Within ML-DFT-HSE06, As2 Ba1 S4 (space group Cc) is found to have a predicted band gap of 2.60 eV.
Within ML-DFT-HSE06, Mn8 Mo8 P4 Ru1 Si46 Ti8 (space group C2/c) is found to have a predicted band gap of 0.21 eV.
Au3 O6 Rb1 Sr1 (space group C222₁) was studied in ML-DFT-HSE06, where its predicted band gap equals 3.20 eV.
C21H18Rh (space group P212121) was studied in ML-DFT-HSE06, where its predicted band gap equals 2.53 eV.
Li3 O11 Pr1 Si4 (space group P4/nmm) was studied in ML-DFT-HSE06 (remark: 4f levels left out), where its predicted band gap equals 6.63 eV.
Within ML-DFT-HSE06, I2 La2 Te1 (space group R3̄m) is found to have a predicted band gap of 0.00 eV.
Within ML-GW (G₀W₀@r²SCAN), ZnW2O7 (space group Pnma) is found to have a predicted band gap of 3.95 eV.
Rh4 Sm5 Te2 Zr3 (space group P4̄3m) was studied in ML-DFT-HSE06 (remark: 4f levels left out), where its predicted band gap equals 0.00 eV.
MnAlBr5·2H2O (space group Imma) was studied in ML-DFT-HSE06, where its predicted band gap equals 4.65 eV.
Within ML-DFT-HSE06, Er1 Li4 O6 Pa1 (space group I4₁/amd) (remark: 4f levels left out) is found to have a predicted band gap of 5.30 eV.
Within ML-DFT-HSE06, Ir1 Li5 O10 Ru1 V1 (space group P1̄) is found to have a predicted band gap of 1.48 eV.
Within ML-DFT-HSE06, C7H3Bi2F (space group C2/m) is found to have a predicted band gap of 1.74 eV.
Within ML-DFT-HSE06, Br15 Cu1 Hf6 (space group Im3̄m) is found to have a predicted band gap of 0.97 eV.
Ge2 Li1 N3 (space group Cmc2₁) was studied in ML-DFT-HSE06, where its predicted band gap equals 4.44 eV.
Within ML-DFT-HSE06, Ga1 Rb3 Te3 (space group C2/m) is found to have a predicted band gap of 2.44 eV.
Cu1 Ni1 O3 (space group R3) was studied in ML-DFT-HSE06, where its predicted band gap equals 0.97 eV.
Within ML-DFT-HSE06, Au2TaF3 (space group R-3m) is found to have a predicted band gap of 0.00 eV.
Within ML-DFT-HSE06, Nd4Sc6Ga2Co3C9 (space group P-3) (remark: 4f levels left out) is found to have a predicted band gap of 0.00 eV.
Ag2 As1 Cs4 S8 V1 (space group C2) was studied in ML-GW (G₀W₀@r²SCAN), where its predicted band gap equals 3.01 eV.
Within ML-DFT-HSE06, Mn2 Te5 Y2 (space group R3̄m) is found to have a predicted band gap of 1.41 eV.
Br8 In3 Mg1 Tl3 (space group R3̄m) was studied in ML-DFT-HSE06, where its predicted band gap equals 2.45 eV.
Within ML-G0W0 with spin-orbit coupling, SrPbS4 (space group P4/nbm) is found to have a predicted band gap of 1.88 eV.
Within ML-DFT-HSE06, Be1 Hg1 Mg2 Te4 (space group I4̄) is found to have a predicted band gap of 2.39 eV.
Within ML-DD-r²SCANH with spin-orbit coupling, Mg2HgTe3 (space group Cmc21) is found to have a predicted band gap of 2.34 eV.
Within ML-DFT-HSE06, Cr3 Ge2 S1 Se3 (space group P1) is found to have a predicted band gap of 0.17 eV.
Within ML-DFT-HSE06, Cl6 Fr3 Np1 (space group C2/m) is found to have a predicted band gap of 3.55 eV.
Within ML-DFT-HSE06, Nb1 O4 Sb1 (space group Pbcn) is found to have a predicted band gap of 3.50 eV.
Hf14 Li2 Mg1 Ni3 O40 Ru2 (space group Cm) was studied in ML-DFT-HSE06, where its predicted band gap equals 1.65 eV.
Within ML-DFT-HSE06, FrHgGdH6 (space group P312) is found to have a predicted band gap of 2.86 eV.
Mo1 O4 Sb1 (space group Pna2₁) was studied in ML-DFT-HSE06, where its predicted band gap equals 1.15 eV.
Within ML-GW (G₀W₀@r²SCAN), La4Zr3O12 (space group P31c) is found to have a predicted band gap of 5.92 eV.
At1 Na1 S26 Zn26 (space group F4̄3m) was studied in ML-DFT-HSE06, where its predicted band gap equals 2.81 eV.